A fitted model's guesses for known or invented materials:

Calculations on monolayer ZrSe3 on Mo(110) with ML-r2SCAN+rVV10 yield an ideal work of separation (unrelaxed) of 3.31 J/m².
With ML-r2SCAN+rVV10, we obtain for monolayer BiOI on Ga(010) an ideal work of separation (unrelaxed) of 0.26 J/m².
Calculations on monolayer α-In2Se3 (tetrahedral In down) on TaSe2 with ML-r2SCAN+rVV10 yield an ideal work of separation (unrelaxed) of 0.24 J/m².
With ML-r2SCAN+rVV10, we obtain for the Cd(10-10)/monolayer PtSe2 junction an ideal work of separation (unrelaxed) of 0.50 J/m².